- intermetallic SrCa3Au (space group Pm-3m): ML-r²SCAN ΔH_f -0.35 eV per atom
- scandium tungsten rhenium carbide (ScW2Re2C4) (space group P6_3mc): ML-r²SCAN ΔH_f -0.23 eV per atom